In place of calculations or measurements, all entries below give a machine-learned model's estimate of what the named method would yield. Some random noise has been added.

Evaluating the work of separation (relaxed separated slabs minus the joined interface, per unit area, with the impurity on its preferred side) for Cu(111) on SiO2(101) (α-cristobalite structure) with S impurities at 3.7e14 cm⁻² between them (remark: not checked against measurements) with ML-r2SCAN gives 0.10 J/m².
The entry for SiC (P63mc) with the Zr_Si substitutional defect sitting right next to substitutional As on the C site records the ML-HSE06 neutral-pair binding energy as -0.54 eV.
Based on ML-HSE06, the pair binding energy for the Cl_i defect and an interstitial Ru atom on neighbouring sites in wurtzite AlN (remark: all defects neutral) is estimated at 2.9 eV.
Using ML-r2SCAN+rVV10, we find that the interfacial work of separation for the interface between Pd(001) and MoO2(-101) (tugarinovite structure) containing 7.4 atoms/nm² of S (remark: this method has passed no lab check, and failed one on pairs that react) is 0.43 J/m².
Going by ML-HSE06, the defect-defect binding energy for the Co-on-Hf substitution with an interstitial Sc atom as its nearest neighbour in Hf0.5Zr0.5O2 in hafnia's polar orthorhombic form, with Hf and Zr in alternate (001) planes (remark: all defects neutral) should be 7.10 eV.
Method: ML-r2SCAN; property: dopant segregation energy; structure: interstitial Ni at the junction of Pd and Si(110) (remark: an idealized interface); value: -1.7 eV.
As for the Na interstitial directly beside one Cu atom in place of a host Sn atom in rutile SnO2 (remark: all defects neutral), the pairwise binding energy with ML-HSE06 comes out at 2.7 eV.
In the ML-HSE06 description of the defect in germanium made by adding the Al interstitial to the dopant-decorated vacancy N4V, the interstitial detachment energy (cost of moving the added interstitial far from the cluster, all species neutral) is 2.51 eV.
The ML-r2SCAN prediction for the relaxed adhesion energy (work per area to split the interface, minimized over which surface keeps the impurity) of the In(101)/LiF(001) (rock salt structure) stack with Cl at a coverage of 1/2 ML between the layers (remark: not checked against measurements) is 0.0 J/m2.
As for P occupying one Ge site adjacent to the Sn-on-Ge substitution in germanium (remark: all defects neutral), the pair binding energy with ML-HSE06 comes out at 0.2 eV.
This section concerns the Pt(111)/SnO2(101) (rutile structure) interface after the addition of a sheet density of 2.8e14 F atoms per cm² (remark: not checked against measurements), whose work of separation (relaxed separated slabs minus the joined interface, per unit area, with the impurity on its preferred side) in ML-r2SCAN is about 1.2 J/m².
Density functional theory with ML-HSE06 puts the pairwise binding energy for Mg on a host lattice site and the W interstitial in adjacent positions in the germanium lattice (remark: all defects neutral) at about 2.18 eV.
ML-HSE06 | a single Ta atom replacing In next to one C atom in place of a host O atom in bixbyite In2O3 | association energy (energy released on pairing, with all species neutral) | 1.25 eV
The ML-HSE06 value of the total binding energy (neutral cluster relative to all its separate neutral parts, positive if bound) for a vacancy decorated with two P and two C on adjacent substitutional sites in silicon is 4.87 eV.
The ML-HSE06 result for the defect-pair binding energy (all species neutral, positive for attraction) of a defect pair in SiGe (F-43m) with interstitial Pd next to the O_Si substitutional defect is 1.5 eV.
We consider a complex of F at an interstitial site and one O atom in an interstitial position at nearest-neighbour separation in ZnTe, for which the ML-HSE06 binding energy (drop in energy from two distant neutral defects to one neutral pair) is 1.38 eV.
Checked the ML-HSE06 pair dissociation energy (energy needed to split the neutral pair into isolated neutral defects) for Sb occupying one O site adjacent to an interstitial H atom in quartz-type GeO2 and got about 1.88 eV.
